Read every value below as a machine-learned estimate of what the stated method would give, not as a calculation or measurement. Some random noise has been added.

Result for NbC(001) covered first with a sheet density of 3.6e14 H atoms per cm² and then with Mg(0001) (remark: not checked against measurements), ML-r2SCAN meta-GGA level, impurity-modified work of separation: 1.7 J m-2.
Method: ML-r²SCAN+rVV10; property: film-substrate work of separation (including relaxation, with the impurity remaining on the surface where it is more stable); structure: Ti(0001) on CaF<sub>2</sub>(111) with Mg at 11.2 atoms per nm² where the two meet (remark: this method failed a lab check: a work of adhesion's change between two substrates); value: 0.7 J m-2.
According to ML-r2SCAN meta-GGA, the relaxed separation work (lower of the values for leaving the impurity on the film or on the substrate) for the Ag(001)/tetragonal zirconia-structured ZrO<sub>2</sub>(101) stack with an amount of S equivalent to 1.20 ML between the layers (remark: not checked against measurements) equals 0.06 J m-2.
For a layer of In(101) on a substrate of rock salt-structured TaN(110) with O at 1.09 monolayer coverage sandwiched between them (remark: this method has passed no lab check, and failed one on pairs that react), we find the ML-r²SCAN+rVV10 interfacial work of separation (both surfaces relaxed, impurity retained by the one that binds it more strongly) to be 0.7 J m-2.
Within ML-r2SCAN meta-GGA, the relaxed interfacial work of separation for Cu(111) on RhSi(001) with 12.6 S atoms per square nanometre trapped beneath the film (remark: not checked against measurements) comes to about 0.94 J m-2.
For α-cristobalite-structured SiO<sub>2</sub>(001) coated with TiN(001), with a sheet density of 1.0e15 O atoms per cm² at the boundary (remark: this method failed a lab check: a work of adhesion's change between two substrates), we find the ML-r²SCAN+rVV10 work of separation (relaxed, with the impurity staying on whichever surface gives the lower energy) to be about 2.06 J m-2.
Turning to Au(001) on HfGeO<sub>4</sub>(001) with 4.3 atoms/nm² of P trapped beneath the film (remark: this method failed a lab check: a work of adhesion's change between two substrates), the ML-r²SCAN+rVV10 interfacial work of separation amounts to 0.58 J m-2.
For ZnGa<sub>2</sub>O<sub>4</sub>(001) coated with Rh(001), with N at 2.9 atoms per nm² at the boundary (remark: this method failed a lab check: a work of adhesion's change between two substrates), the relaxed work of separation (impurity left on the energetically preferred surface) expected from ML-r²SCAN+rVV10 is 1.3 J m-2.
We report the ML-r2SCAN meta-GGA relaxed film-substrate work of separation for the interface between K(110) and WSi<sub>2</sub>(001) containing 3.2e14 Zr atoms per square centimetre (remark: not checked against measurements) as 0.7 J m-2.
Question: For TiAl(101) on tetragonal zirconia-structured HfO<sub>2</sub>(001) with 0.42 ML of C trapped beneath the film (remark: not checked against measurements), what is the film-substrate work of separation (including relaxation, with the impurity remaining on the surface where it is more stable) in ML-r2SCAN meta-GGA? Answer: 1.69 J m-2.
The ML-r2SCAN meta-GGA functional places the work of separation (relaxed, with the impurity staying on whichever surface gives the lower energy) for the Nb(110)/MgO(001) stack with Cl impurities at 7.1e14 cm⁻² between the layers (remark: not checked against measurements) at about 0.4 J m-2.
Entry for TiN(001) on Ru-ended RuSi(111) with Cl at an areal density of 10.2 nm^-2 between them (remark: this method has passed no lab check, and failed one on pairs that react): ML-r²SCAN+rVV10 relaxed separation work = 1.7 J m-2.
For a film of Ni(001) on Y<sub>2</sub>SiO<sub>5</sub>(001) with an amount of H equivalent to 0.38 ML at the interface (remark: not checked against measurements), the ML-r2SCAN meta-GGA work of adhesion (energy per area to part the interface into relaxed surfaces, leaving the impurity where the energy is lower) is 1.0 J m-2.
For Au(001) deposited over 2.8e14 atoms/cm² of F on Pd<sub>2</sub>Si(0001) (remark: not checked against measurements), we find the ML-r2SCAN meta-GGA work of separation to be 1.24 J m-2.
For reference, the ML-r2SCAN meta-GGA relaxed separation work for the Pb(111)/B-ended TaB<sub>2</sub>(0001) boundary decorated with B at 5.4 atoms per nm² (remark: not checked against measurements) is about 0.5 J m-2.
Result for Sn(100)/TiSi(210) with H impurities at 1.2e15 cm⁻² between film and substrate (remark: not checked against measurements), ML-r2SCAN meta-GGA level, separation energy per unit area (after relaxation, impurity kept on the side that minimizes the energy): 0.4 J m-2.
Turning to a layer of Bi(0001) on a substrate of NiSi(011) with Cl at a coverage of 1.29 ML sandwiched between them (remark: not checked against measurements), the ML-r2SCAN meta-GGA work of separation after relaxation amounts to about 0.1 J m-2.
